Machine-learning estimates, not calculations

{"compound": "monoclinic HfO2", "space_group": "P21/c", "system": "O interstitial and interstitial Cu side by side", "method": "surrogate HSE06", "binding energy of the -3 complex [eV]": 0.13}
{"compound": "3C-SiC", "space_group": "F-43m", "system": "B_C-Be_Si complex", "method": "ML-HSE06", "binding energy (Fermi level at mid-gap) [eV]": 1.13}